Rough figures, taken from calculations and perturbed at random

According to approximate HSE06, an oxygen vacancy neighboring a niobium dopant on a hafnium site in monoclinic HfO2 has a charge-state transition level (+2/+3) referenced to the VBM of 3.37 eV.
At the approximate HSE06 level, an oxygen vacancy neighboring a germanium dopant on a silicon site in low quartz (SiO2) shows a binding energy (energy cost of separating the pair) for (Ge_Si–V_O)^0 from Ge_Si^0 + V_O^0 of 1.38 eV.